Estimated by a model fitted to DFT

crystal	functional	remark	ideal work of separation (W_sep) [J/m²]
ErAs(100) on top of SrSe(100)	estimated r2SCAN+rVV10	this method failed a lab check: work of separation	0.53